Estimated by a model fitted to DFT

BiInO3(100) (Pna21) with a CoPt(001) (P4/mmm) overlayer / ML-predicted r²SCAN+rVV10 (remark: this method failed a lab check: work of separation) / work of interfacial separation: 2.05 J/m2
LaAsTe(001) (Pnma) with a NdZn(100) (Pm-3m) overlayer / ML-predicted r²SCAN+rVV10 (remark: this method failed a lab check: work of separation) / work of interfacial separation: 1.65 J/m2
NbSe3(10-1) (P21/m) with a HfN(100) (Fm-3m) overlayer / ML-predicted r²SCAN+rVV10 / work of interfacial separation: 1.34 J/m2
TiSi2(021) (Cmcm) with a Pt3Ge2(100) (Pnma) overlayer / ML-predicted r²SCAN+rVV10 / work of interfacial separation: 3.13 J/m2
P21/c TaON(100) on R-3 ZnPdF6(01-12) / ML-predicted r²SCAN+rVV10 / work of interfacial separation: 1.36 J/m2
MgGeP2(001) (I-42d) with a CuTe(001) (Pmmn) overlayer / ML-predicted r²SCAN+rVV10 (remark: this method failed a lab check: work of separation) / work of interfacial separation: 0.3 J/m2
P4/nmm ZrS(001) on P-3m1 ZrTe2(0001) / ML-predicted r²SCAN+rVV10 / work of interfacial separation: 0.6 J/m2
MgH2(100) (P42/mnm) with a Nb2B3(010) (Cmcm) overlayer / ML-predicted r²SCAN+rVV10 (remark: this method failed a lab check: work of separation) / work of interfacial separation: 1.92 J/m2
TaNi2(112) (I4/mmm) with a TaC(100) (Fm-3m) overlayer / ML-predicted r²SCAN+rVV10 / work of interfacial separation: 4.32 J/m2
Pm-3m ZrRu(100) on R-3c Ni3C(01-12) / ML-predicted r²SCAN+rVV10 / work of interfacial separation: 4.59 J/m2
TiN(001)/thortveitite-type Y2Si2O7(110) / ML-predicted r²SCAN+rVV10 (remark: this method failed a lab check: a work of adhesion's change between two substrates) / work of separation (WoS): 0.95 J/m2
NbN(10-10) (P-6m2) with a Zr2Ni(110) (I4/mcm) overlayer / ML-predicted r²SCAN+rVV10 / work of interfacial separation: 3.66 J/m2
Fm-3m Co(110) on Pm-3m AuZn(111) / ML-predicted r²SCAN+rVV10 / work of interfacial separation: 3.4 J/m2
Im-3m W(111) on F-43m SiC(110) / ML-predicted r²SCAN+rVV10 (remark: this method failed a lab check: work of separation) / work of interfacial separation: 3.76 J/m2
In2Si2O7(010) (C2/m) with a RbSmO2(10-11) (R-3m) overlayer / ML-predicted r²SCAN+rVV10 / work of interfacial separation: 1.36 J/m2
ZrCl2(0001) (R3m) with a TiB2(10-12) (P6/mmm) overlayer / ML-predicted r²SCAN+rVV10 (remark: this method failed a lab check: work of separation) / work of interfacial separation: 0.52 J/m2
P63/mmc Mg(0001) on I4/mmm OsAl2(001) / ML-predicted r²SCAN+rVV10 (remark: this method failed a lab check: work of separation) / work of interfacial separation: 1.83 J/m2
SiSe2(110) (Ibam) with a MgSiAs2(001) (I-42d) overlayer / ML-predicted r²SCAN+rVV10 / work of interfacial separation: 0.34 J/m2
TaAs(103) (I41md) with an YSi(111) (Cmcm) overlayer / ML-predicted r²SCAN+rVV10 / work of interfacial separation: 1.99 J/m2
Pd(001) on TaSi2(0001) (C40 structure) / ML-predicted r²SCAN+rVV10 (remark: this method has passed no lab check, and failed one on pairs that react) / work of separation (WoS): 4.62 J/m2
Pm-3m TmAu(100) on R-3m Ti5Al2C3(0001) / ML-predicted r²SCAN+rVV10 / work of interfacial separation: 3.61 J/m2
K(110) on LiYF4(112) (scheelite structure) / ML-predicted r²SCAN+rVV10 (remark: this method failed a lab check: a work of adhesion's change between two substrates) / work of separation (WoS): 0.41 J/m2
Fm-3m NaF(100) on Fm-3m Mg2Ge(111) / ML-predicted r²SCAN+rVV10 / work of interfacial separation: 0.55 J/m2
Fm-3m Ag(110) on P6/mmm HfB2(11-20) / ML-predicted r²SCAN+rVV10 / work of interfacial separation: 2.45 J/m2
C(100) (Fd-3m) with a Hf3Si2(100) (P4/mbm) overlayer / ML-predicted r²SCAN+rVV10 (remark: this method failed a lab check: work of separation) / work of interfacial separation: 4.76 J/m2